Neural-network predictions for known or invented materials (not first-principles results)

At the ML-DFT (r2SCAN) level, In$_3$Ni$_{12}$Si (space group P4/mmm) shows a bare plasma frequency ω$_{pl}$ of 3.1 eV.
According to ML-DFT (r2SCAN), ScZr3C2Te2 (space group P3m1) has a bare plasma frequency ω$_{pl}$ of 3.2 eV.
According to ML-DFT (r2SCAN), Pd$_{15}$Gd$_2$Ge$_2$ (space group R-3m) has a bare plasma frequency ω$_{pl}$ of 3.2 eV.
At the ML-DFT (r2SCAN) level, La3ScAg4 (space group P4/mmm) shows a bare plasma frequency ω$_{pl}$ of 4.1 eV.
At the ML-DFT (r2SCAN) level, Y$_8$Ba (space group Fmmm) shows a bare plasma frequency ω$_{pl}$ of 1.7 eV.
At the ML-DFT (r2SCAN) level, Ba2In7SbMoPt4 (space group I4/mmm) shows a bare plasma frequency ω$_{pl}$ of 3.2 eV.
According to ML-DFT (r2SCAN), Al$_3$Ir$_{14}$Pr$_2$ (space group R-3m) has a bare plasma frequency ω$_{pl}$ of 2.6 eV.
According to ML-r2SCAN+U, Ba$_2$As$_5$O$_9$ (space group P4/mmm) has a bare plasma frequency ω$_{pl}$ of 2.1 eV.
At the ML-DFT (r2SCAN) level, CuPt$_6$Ni$_8$ (space group P-1) shows a bare plasma frequency ω$_{pl}$ of 4.7 eV.
According to ML-DFT (r2SCAN), TiRu$_4$Zr$_2$Y (space group R-3m) has a bare plasma frequency ω$_{pl}$ of 4.7 eV.
At the ML-DFT (r2SCAN) level, RhCaSi$_3$ (space group I4mm) shows a bare plasma frequency ω$_{pl}$ of 4.6 eV.
At the ML-DFT (r2SCAN) level, Pd$_2$AlBa$_6$ (space group Immm) shows a bare plasma frequency ω$_{pl}$ of 1.6 eV.
According to ML-DFT (r2SCAN), Al$_3$CuHf$_2$ (space group R-3m) has a bare plasma frequency ω$_{pl}$ of 3.7 eV.
According to ML-DFT (r2SCAN), CoIr$_5$Ge$_6$ (space group P2/m) has a bare plasma frequency ω$_{pl}$ of 4.5 eV.
At the ML-DFT (r2SCAN) level, Ag$_3$Fe$_2$Zr$_8$Se$_{18}$ (space group C2/m) shows a bare plasma frequency ω$_{pl}$ of 1.2 eV.
According to ML-DFT (r2SCAN), Ba2Pt4SSi3 (space group P-4m2) has a bare plasma frequency ω$_{pl}$ of 4.2 eV.
At the ML-DFT (r2SCAN) level, PbAuGeS$_4$ (space group Imma) shows a bare plasma frequency ω$_{pl}$ of 2.5 eV.
According to ML-r2SCAN, from the Fermi surface, In$_8$Cu$_4$La (space group I4/mmm) has a ⟨ħω_p⟩ of 4.9 eV.
At the ML-DFT (r2SCAN) level, Ni$_2$Fe$_3$VNbB$_8$ (space group P4/mmm) shows a bare plasma frequency ω$_{pl}$ of 2.6 eV.
At the ML-DFT (r2SCAN) level, SnSc$_4$N$_2$Te (space group P-6m2) shows a bare plasma frequency ω$_{pl}$ of 3.8 eV.
At the ML-DFT (r2SCAN) level, Fe$_2$BaN$_2$ (space group Pmmn) shows an intraband plasma energy at the r2SCAN level of 0.9 eV.
At the ML-r2SCAN+rVV10, from the Fermi surface level, ordered Si$_{0.5}$Sn$_{0.5}$Se (space group C2/m) shows a ⟨ħω_p⟩ of 1.2 eV.
According to ML-DFT (r2SCAN), Ag$_{11}$Mg$_{11}$Tb$_3$Sr$_3$ (space group I4mm) has a bare plasma frequency ω$_{pl}$ of 3.9 eV.
According to ML-DFT (r2SCAN), Pd$_5$RhTi$_2$ (space group R3) has a bare plasma frequency ω$_{pl}$ of 2.7 eV.